# A fitted model's guesses for known or invented materials

When ZrFe2Ge6Pd3O4 (space group R3m) is calculated with ML-r²SCAN, the formation energy is -0.89 eV/atom. When La₂NdScInIrO₉ (space group Pmm2) is calculated with ML-r²SCAN, the lattice contribution to the thermal conductivity at 300 K (directional average, single isotope per element, r2SCAN + BTE) is 3.7 W/mK. We ran ML-r²SCAN on Li₃ScRh₂O₆ (space group C2/m) and found that its r2SCAN high-frequency relative permittivity is 5.41. We ran ML-r²SCAN on C₃₆H₄₂O₂ (space group P1̄) and found that its ε(0) is 3.81. We ran ML-r²SCAN on amorphous Ti74B20Y6 oxide (remark: a learned potential made the glass) and found that its DC dielectric constant is 23.2. We ran ML-RPBE on the CuCo₂PdTe₆ (0001) surface (space group P3̄1m) and found that its RPBE adsorption energy of OOH is 4.14 eV. We ran ML-r²SCAN on ThZr7Al2N7 (space group P63mc) and found that its ħω_p (r²SCAN) is 2.69 eV. When the FeSeF₇ (100) surface (space group P2₁) is calculated with ML-r2SCAN+U+rVV10, the valence band maximum below the vacuum level is 9.51 eV. When K₂Li₃GaO₄ (space group P2₁/c) is calculated with ML-HSE06, the high-frequency dielectric constant ε∞ is 2.76. We ran ML-r²SCAN on the (0001) surface of SrTmPd2As2 (space group P63/mmc) and found that its surface energy per unit area is 1.12 J m-2. We ran ML-r²SCAN on KInF₃ (space group I4/mcm) (remark: without LO-TO splitting) and found that its highest optical phonon frequency at Γ is 493 1/cm. When GaMgWO₆ (space group P1̄) is calculated with ML-HSE06, the high-frequency dielectric constant ε∞ is 4.36. When C₃H₁₁AlZnSi (space group C2/c) is calculated with ML-r2SCAN+rVV10, the effective hole mass is 3.6 m0. We ran ML-r²SCAN on the Nb₂Pd₉Zn (113) surface (space group P4/mmm) and found that its surface energy per unit area is 1.78 J m-2. When Ba2Ga2Ni2Ge2PN (space group R3) is calculated with ML-r2SCAN+rVV10 (remark: without LO-TO splitting), the highest optical phonon frequency at Γ is 610 1/cm. We ran ML-r2SCAN+rVV10 on SrHfCdS₄ (space group Pnma) (remark: without LO-TO splitting) and found that its highest optical phonon frequency at Γ is 374 1/cm.